compound; space group; theory; static relative permittivity
U2PuO6; Immm; ML-r2SCAN+U and HSE06; 21.5
TiTeO3F2; P21/m; ML-r2SCAN and r2SCAN+rVV10; 19.9
Ba2H4I8O15F4; I4/m; ML-r2SCAN and r2SCAN+rVV10; 12.1
ordered Ba0.25Ca0.75NiS2O8; C2; ML-r2SCAN+U and HSE06; 7.6